Neural-network predictions for known or invented materials (not simulated directly)

Compound, Theory, Remark, Result
Pnma YAlO3(100) on Cmcm Ca3VN3(100), ML-r2SCAN+rVV10 with HSE06 band edges, -, valence-band edge of YAlO₃ above that of Ca₃VN₃ -4.07 eV
germanium telluride (100) [Fm3̄m]/zinc telluride (100) [F4̄3m] interface, ML-r2SCAN+rVV10 with HSE06 band edges, -, valence-band edge of GeTe above that of ZnTe 0.56 eV
lanthanum oxide (110) [Ia3̄]/KErTe₂(0001) [R3̄m] interface, ML-r2SCAN+rVV10 with HSE06 band edges, 4f levels left out, valence-band edge of La₂O₃ above that of KErTe₂ -2.32 eV
CaPtO₃(010) [Cmcm]/CdZnTe₂(100) [P4̄m2] [zincblende (110)] interface, ML-r2SCAN+rVV10 with HSE06 band edges, -, valence-band edge of CaPtO₃ above that of CdZnTe₂ -0.85 eV
P-3m1 MgI2(0001) on I4/mmm Ba2ZrO4(001), ML-r2SCAN+rVV10 with HSE06 band edges, -, valence-band edge of MgI₂ above that of Ba₂ZrO₄ -1.76 eV
"aluminum phosphide (110) [F4̄3m]/molybdenum diselenide (0001) [P6₃/mmc] interface, fit 2", ML-r2SCAN+rVV10 with HSE06 band edges, -, valence-band edge of AlP above that of MoSe₂ -0.91 eV
CaMg₂As₂(0001) [P3̄m1]/strontium hafnate (010) [Pnma] interface, ML-r2SCAN+rVV10 with HSE06 band edges, -, valence-band edge of CaMg₂As₂ above that of SrHfO₃ 3.60 eV
P-3m1 MgBr2(0001) on I-42m NiSi3P4(101), ML-r2SCAN+rVV10 with HSE06 band edges, -, valence-band edge of MgBr₂ above that of NiSi₃P₄ -2.64 eV